Estimates, from a fitted model

For each compound: ML-estimated lattice constant a [Å]; ML-estimated formation enthalpy [eV/atom]
Ba8Cu12.4GaGe32.6 (space group Pm-3n, No. 223): 10.01, -0.32
Rh4LaSb12 (space group Im-3, No. 204): 9.40, -0.47
Ta4S9 (space group Ia-3, No. 206): 4.717, -1.12
HoH1.7O0.3 (space group Fm-3m, No. 225): 5.715, -1.24
Mg0.57Ca0.43S (space group Fm-3m, No. 225): 4.378, -2.05
BiNiNd (space group F-43m, No. 216): 6.55, -0.79
LiNiAlF6 (space group P-31c): 4.838, -3.18
PdMgEr4 (space group F-43m, No. 216): 13.86, -0.41
RuGa2Tb (space group Fm-3m, No. 225): 6.81, -0.65
BaCoGaSe4 (space group Fd-3m, No. 227): 8.74, -1.10
Co2InMn (space group Fm-3m): 6.066, -0.10
ZnPr2Se4 (space group I-43d, No. 220): 10.87, -1.79
rock-salt TmP: 5.591, -1.73
Sm2Ga8.46Al0.54Ru5 (space group I4/mmm, No. 139): 6.85, -0.55
Na2Si4O9 (space group P-3c1): 8.47, -2.97
CeFe0.1Mn0.9Ge (space group P4/nmm, No. 129): 4.606, -0.64
V2Ce (space group Fd-3m, No. 227): 8.13, 0.02
Mg2K3Cl7 (space group I4/mmm, No. 139): 4.861, -2.28
Sr0.2H0.8SbO3 (space group Pm-3m, No. 221): 7.70, -1.69
K3HS (space group Pm-3m): 5.081, -0.90
H13P4Br3N10 (space group Fm-3m, No. 225): 8.99, -0.47
C5NbTaTiVZr (space group Fm-3m, No. 225): 4.721, -0.80
ZnS2P (space group P-6m2): 5.091, -0.59
V4Al8Er (space group I4/mmm, No. 139): 7.08, -0.32